Estimated by a model fitted to DFT

monoclinic HfO2 (P21/c, no. 14), aluminum–manganese complex (Al_Hf–Mn_i) by ML-estimated HSE06 => binding energy Eb (energy released on pairing) for neutral defects 3.85 eV